Estimated by a model fitted to DFT

Calculations on As on O's site next to In on Ga's site in beta-Ga2O3 (C2/m) with ML-predicted HSE06 yield a complex binding energy (> 0 is attractive) for (As<sub>O</sub>–In<sub>Ga</sub>)<sup>•••</sup> formed from As<sub>O</sub><sup>•••</sup> + In<sub>Ga</sub><sup>×</sup> of -0.02 eV.
With surrogate HSE06, we obtain for the Sr<sub>Al</sub>-In<sub>Al</sub> associate in AlN (aluminum nitride) a complex binding energy (> 0 is attractive) for (In<sub>Al</sub>–Sr<sub>Al</sub>)<sup>••</sup> formed from In<sub>Al</sub><sup>×</sup> + Sr<sub>Al</sub><sup>••</sup> of -0.1 eV.
With surrogate HSE06, we obtain for the F<sub>i</sub>-Cl<sub>O</sub> associate in MgO (magnesium oxide) a complex binding energy (> 0 is attractive) for Fermi energy at mid-gap of 0.88 eV.
With ML-predicted HSE06, we obtain for the Sn<sub>Hf</sub>-K<sub>Hf</sub> associate in monoclinic hafnium oxide a complex binding energy (> 0 is attractive) for (K<sub>Hf</sub>–Sn<sub>Hf</sub>)<sup>×</sup> formed from K<sub>Hf</sub><sup>×</sup> + Sn<sub>Hf</sub><sup>×</sup> of 0.58 eV.
With ML-estimated HSE06, we obtain for the Si<sub>Al</sub>-Sc<sub>Al</sub> associate in theta-alumina (C2/m) a complex binding energy (> 0 is attractive) for (Sc<sub>Al</sub>–Si<sub>Al</sub>)′ formed from Sc<sub>Al</sub><sup>×</sup> + Si<sub>Al</sub>′ of 0.63 eV.
With ML-predicted HSE06, we obtain for the F<sub>i</sub>-In<sub>Hf</sub> associate in HfZrO<sub>4</sub> (HZO) (Pc) (chemically ordered alloy) a complex binding energy (> 0 is attractive) for (In<sub>Hf</sub>–F<sub>i</sub>)<sup>×</sup> formed from In<sub>Hf</sub>′ + F<sub>i</sub><sup>•</sup> of 1 eV.
With ML-predicted HSE06, we obtain for the P<sub>In</sub>-N<sub>O</sub> associate in cubic indium oxide a complex binding energy (> 0 is attractive) for (N<sub>O</sub>–P<sub>In</sub>)<sup>••••</sup> formed from N<sub>O</sub><sup>••</sup> + P<sub>In</sub><sup>••</sup> of 0.51 eV.
Calculations on the Be<sub>i</sub>-Br<sub>O</sub> associate in alpha-quartz silica with ML-predicted HSE06 yield a complex binding energy (> 0 is attractive) for (Br<sub>O</sub>–Be<sub>i</sub>)<sup>•••</sup> formed from Br<sub>O</sub><sup>•</sup> + Be<sub>i</sub><sup>••</sup> of -1.5 eV.